Output of a DFT surrogate for materials that may not exist (not simulated directly)

ML-r²SCAN run on Pd16AlBi7 (I4mm) finished: rigidity modulus = 25.7 GPa
ML-r²SCAN run on trigonal CrTiTaO6 (P312) finished: rigidity modulus = 119 GPa